These calculated values have been blurred a little, so none is exact

According to approximate HSE06, a single C vacancy adjacent to one As atom in place of a host Si atom in 4H-SiC (P63mc) has a transition level for 0/-1 relative to the VBM of 2.61 eV. At the approximate HSE06 level, the first-neighbour pair formed by As on the Si sublattice and a single C atom replacing Si in diamond cubic Si (Fd-3m) shows a binding energy (positive if they attract) (Fermi level at the conduction band's bottom) of 0.36 eV.